Surrogate-model predictions

surrogate r2SCAN+rVV10 gives Ag(001) on RuO2(101) (rutile structure) (remark: this method has passed no lab check, and failed one on pairs that react) a work of separation of 1.4 J/m².

surrogate r2SCAN+rVV10 gives cubic titanium nitride (100) with a cubic iron rhodium (110) overlayer a work of separation of 2.59 J/m².

surrogate r2SCAN+rVV10 gives cubic ErMg(100) with a tetragonal Hf5Te4(110) overlayer a work of separation of 1.72 J/m².

surrogate r2SCAN+rVV10 gives titanium disilicide (010) (Cmcm) with a rhombohedral nickel(II) sulfide (02-21) overlayer a work of separation of 3.12 J/m².

surrogate r2SCAN+rVV10 gives rhombohedral PdCoO2(01-12) with a tetragonal ditantalum boride (101) overlayer a work of separation of 3.72 J/m².

surrogate r2SCAN+rVV10 predicts that F-43m InAs(100) on I41/amd ZrSiO4(110) has a work of separation of 0.46 J/m².

surrogate r2SCAN+rVV10 predicts that niobium(110) on top of palladium silicide (0001) (remark: this method has passed no lab check, and failed one on pairs that react) has a work of separation of 3.76 J/m².

surrogate r2SCAN+rVV10 predicts that Pm-3m LaSn3(111) on P-3m1 Ge2Sb2Te5(0001) (remark: this method failed a lab check: work of separation) has a work of separation of 0.57 J/m².

surrogate r2SCAN+rVV10 gives P63/mmc Ru(0001) on Pm-3m CuAu3(111) a work of separation of 3.38 J/m².

surrogate r2SCAN+rVV10 gives Fm-3m Au(100) on Pm-3n Nb3Au(100) a work of separation of 3.72 J/m².

surrogate r2SCAN+rVV10 gives cubic LaMg3(111) with a cubic cobalt disilicide (110) overlayer a work of separation of 2.98 J/m².

surrogate r2SCAN+rVV10 predicts that cubic zinc chromite (110) with a cubic germanium(100) overlayer has a work of separation of 1.5 J/m².

surrogate r2SCAN+rVV10 predicts that orthorhombic RuAl2(101) with a tetragonal molybdenum dioxide (100) overlayer (remark: this method failed a lab check: work of separation) has a work of separation of 2.18 J/m².

surrogate r2SCAN+rVV10 gives tetragonal Ta3B2(100) with a rhombohedral PdCoO2(01-12) overlayer a work of separation of 3.9 J/m².

surrogate r2SCAN+rVV10 gives F-43m InP(100) on P-43m Cu3TaTe4(100) a work of separation of 0.95 J/m².

surrogate r2SCAN+rVV10 predicts that orthorhombic scandium monosilicide (111) with a cubic aluminum(100) overlayer has a work of separation of 1.91 J/m².